Estimates, from a fitted model

Columns: ML-estimated shear wave velocity [km/s]; ML-estimated formation enthalpy [eV/atom]; ML-estimated atomic volume [Å³]
F-43m PPtY is 2.43, -1.39, 18.72
Nb3.8Ge0.2 is 2.11, -0.08, 17.85
Lu3O8Re is 2.75, -3.13, 12.01
As1.8Sb1.2P4 is 2.49, -0.03, 21.9
I4/mmm Mg3V is 3.55, 0.09, 19.66
PrIn3Os3O12 is 2.98, -1.76, 12.17
OSbTb is 2.11, -2.40, 20.7
Ca0.53Se0.47Ru2As2 is 2.87, -0.57, 17.03
Co2IrSn2 is 2.53, -0.18, 15.72
Rb2TiZnSb2 is 1.74, -0.53, 32.4
F-43m As2Pd2TiZn is 2.25, -0.61, 16.46
CrSnTe3 is 1.60, -0.31, 28.8
Hf3GeC2 is 3.28, -1.00, 14.50
Pmn2_1 AlAsCa2N4 is 4.31, -1.01, 12.90
In6GaAs7 is 2.31, -0.30, 27.1
Ag2O0.95Se0.05 is 1.06, -0.18, 17.11
BiIrZr is 2.25, -0.81, 21.6
SnTe2O6 is 2.02, -1.38, 15.12
Cmmm Mn5O6 is 3.18, -2.00, 10.90
Cl4O6SSr is 1.68, -1.02, 19.27
CoOP is 4.76, -1.24, 11.01
Pbcn Nb2O is 3.55, -1.45, 14.02
Be2GeP4Sn is 3.94, -0.31, 18.55
Au5PPt is 1.17, -0.05, 16.69